Compound & Symmetry & Functional & Result \\
\hline
VGaNi30Sb8 & F-43m & ML-DFT (r2SCAN) & ω_p 2.3 eV \\
LaAsP & P4/nmm, #129 & ML-DFT (r2SCAN) & ω_p 5.1 eV \\
AlPd₄Sc₂La & R3̄m, #166 & ML-DFT (r2SCAN) & ω_p 3.5 eV \\
La6Ru3Au & P21/m & ML-DFT (r2SCAN) & ω_p 1.8 eV \\
Ga₄Pt₂RhSr & R3̄m, #166 & ML-DFT (r2SCAN) & ω_p 4.7 eV \\
Ga₃Pt₂Y & P4/nmm, #129 & ML-DFT (r2SCAN) & ω_p 5.4 eV \\
AlZnBaGe₂ & I4̄m2, #119 & ML-DFT (r2SCAN) & ω_p 4.4 eV \\
Zr₂CeC₂N & P4/nmm, #129 & ML-DFT (r2SCAN) & ω_p 3.2 eV \\
CoLa₆Rb₃As₄ & Pmm2, #25 & ML-r²SCAN+rVV10 & ω_p 1.2 eV \\
Ga₄AlMn₂Sc₈ & P6₃/mmc, #194 & ML-DFT (r2SCAN) & ω_p 1.7 eV \\
Ag₃As (silver arsenide) & R3, #146 & ML-r²SCAN, from the Fermi surface & mean intraband plasma frequency 1.7 eV \\
La6CoCu & I4/mmm & ML-DFT (r2SCAN) & ω_p 2.8 eV \\